InAl2F9 (space group P321) | ML-DFT-HSE06 | reflectance below the gap 0.0281